Values estimated by a neural network for materials that may not exist

According to ML-r2SCAN+rVV10 with HSE06 band edges, Zr(0001)/MoSSe monolayer (Se side down) (remark: this method failed a lab check) has an n-type barrier height of 0.7 eV. At the ML-r2SCAN+rVV10 level, monoclinic Hg6NaK3Te8 (C2, no. 5) shows a bulk modulus B of 20 GPa. At the ML-r2SCAN+U level, rhombohedral ScAl2BiO6 (R3, no. 146) (remark: without LO-TO splitting) shows a maximum zone-center phonon frequency (no LO-TO splitting) of 713 1/cm. According to ML-r2SCAN+rVV10, monoclinic InCs3Te3 (C2/m, no. 12) has an effective mass of a hole (m*_h) of 2.8 m₀. At the ML-r2SCAN+rVV10 level, triclinic C16H18Cl2O2Sn (P-1, no. 2) shows a heat of formation of -0.2 eV per atom. At the ML-r2SCAN+rVV10 level, glassy Ge0.08As0.47Se0.45 (remark: a learned potential made the glass) shows a mass density (ρ) of 4.4 g/cc. At the ML-r2SCAN level, a (11-20)-oriented surface of trigonal Mo2Nb (P-3m1, no. 164) shows a WF of 4.5 eV. According to an ML model of a dielectric-dependent hybrid with spin–orbit coupling, the β-AlIn0.25Ga0.75O3/β-Al1.25In0.5Ga0.25O3 heterojunction (substrate: β-Al0.25Ga1.75O3(010)) (remark: this method failed a lab check) has a valence band step from β-Al1.25In0.5Ga0.25O3 to β-AlIn0.25Ga0.75O3 of 0.1 eV. At the ML-r2SCAN with HSE06 band edges level, Mg on Cu's site in Y3CuGeS7 (P63) (in the growth that favours it most) (remark: further charges may be stable) shows a formation energy ΔE_f with the Fermi level at the center of the bandgap of 0.9 eV. According to an ML model of the study of adsorption in HSE06 (starting from r2SCAN's structures), the (10-10) surface of Ni3VMn3Fe5 (P3m1) has a ΔE_O* (HSE06) of -1.5 eV. At the ML-r2SCAN with HSE06 band edges level, a Tm_Sr center in monoclinic Sr3B2S6 (C2/c, no. 15) (in the growth that favours it most) (remark: further charges may be stable) shows a formation energy ΔE_f with the Fermi level at the center of the bandgap of 1.0 eV. According to ML-r2SCAN, a (100)-oriented surface of monoclinic SnPd6Ca2 (C2/m, no. 12) has a WF of 3.7 eV. According to ML-r2SCAN+rVV10, the Ca(001)–MgWO4(−111) interface (remark: this method failed a lab check) has a reversible work per unit area to separate the interface into two free surfaces of 2.0 J/m^2. According to ML-HSE06 with spin–orbit coupling, the Ge0.875Sn0.125/In0.3125Al0.375Ga0.3125As heterojunction (substrate: Si(001)) (remark: this method failed a lab check) has a valence band step from In0.3125Al0.375Ga0.3125As to Ge0.875Sn0.125 of 0.9 eV. According to ML-r2SCAN+rVV10, amorphous B₀.₇La₀.₁₈Zr₀.₁₂Ox (remark: a learned potential made the glass) has an E_form of -3.0 eV per atom. According to ML-r2SCAN+rVV10 with HSE06 band edges, Na on Mg's site in Na2Mg4TlInSe8 (Cm) (remark: further charges may be stable) has an acceptor level (1-/0) above E_v of 0.7 eV.